Machine-learning estimates, not calculations

crystal	theory	remark	work per unit area to separate the interface into two free surfaces [J m⁻²]
LaCuO₃(101̄4) [R3̄c] on a TaB₂(101̄1) [P6/mmm] substrate	ML-estimated r2SCAN+rVV10	-	2.97
C2/m Hf2Te(001) on R-3m Bi2Se3(0001)	ML-estimated r2SCAN+rVV10	this method failed a lab check: work of separation	0.73
Ba₃TiS₅(001) [I4/mcm] on a MgAl₂O₄(100) [Fd3̄m] substrate	ML-estimated r2SCAN+rVV10	-	1.94
W₂C(101) [Pbcn] on a Rh₂P(111) [Fm3̄m] substrate	ML-estimated r2SCAN+rVV10	-	3.85
Re(0001) [P6₃/mmc] on an Os(101̄1) [P6₃/mmc] substrate	ML-estimated r2SCAN+rVV10	-	6.83
Cr(111) [Im3̄m] on a TiC(100) [Fm3̄m] substrate	ML-estimated r2SCAN+rVV10	-	3.09
Mn₂Au(110) [I4/mmm] on a LaOF(101) [P4/nmm] substrate	ML-estimated r2SCAN+rVV10	this method failed a lab check: work of separation	0.95
Ti₆O(101̄0) [P3̄1c] on a HfMo₂(111) [Fd3̄m] substrate	ML-estimated r2SCAN+rVV10	-	5.18